# Properties predicted by machine learning for real and hypothetical materials (not simulated directly)

Calculations on a film of Au(001) on C54-structured TiSi$_2$(111) with ML-r²SCAN+rVV10 yield an interfacial spacing d of 1.48 Å.

Calculations on La$_2$MgIr$_4$Ge$_3$ in P-4m2 with ML-r2SCAN yield an elastic constant C$_{11}$ of 197 GPa.

With ML-r²SCAN+rVV10, we obtain for Pb(001) on MgSiN2(010) (β-NaFeO2 structure) (remark: this method failed a lab check) a work of adhesion (capped at twice the metal surface energy) of 0.63 J/m2.

Calculations on FeZr(PO$_4$)$_2$ in C2/m (temp. 300 K) with ML-r²SCAN+U yield a Γ$_{4ph}$ as a percentage of Γ$_{total}$ for heat-carrying phonons of 12.3.